Surrogate-model predictions

surrogate r²SCAN+rVV10 gives Si₂N₂O(010) (Cmc2₁) deposited on BN(0001) (P6₃/mmc) a W_sep of 0.37 J m-2. surrogate r²SCAN+rVV10 predicts that P63/mmc NiSb(10-10) on Fd-3m LaPt2(100) has a W_sep of 2.13 J m-2. surrogate r²SCAN+rVV10 predicts that K(110) (Im-3m) deposited on ZrO₂(110) (Fm-3m) (remark: this method failed a lab check: work of separation) has a W_sep of 0.52 J m-2. surrogate r²SCAN+rVV10 predicts that FeNi₃(111) (Pm-3m) deposited on PtGeSe(100) (Pca2₁) (remark: this method failed a lab check: work of separation) has a W_sep of 2.56 J m-2. surrogate r²SCAN+rVV10 predicts that IrO₂(101) (P4₂/mnm) deposited on ZnGa₂Se₄(100) (I-4) (remark: this method failed a lab check: work of separation) has a W_sep of 0.58 J m-2. surrogate r²SCAN+rVV10 predicts that ZnCN₂(110) (I-42d) deposited on InF₃(0001) (R-3c) has a W_sep of 0.48 J m-2. surrogate r²SCAN+rVV10 predicts that Mg₂NF(001) (I4₁/amd) deposited on As₂O₅(100) (P2₁2₁2₁) has a W_sep of 1.99 J m-2. surrogate r²SCAN+rVV10 predicts that MoN(10-10) (P6₃mc) deposited on Ca₃WO₆(001) (P2₁/c) (remark: this method failed a lab check: work of separation) has a W_sep of 2.44 J m-2.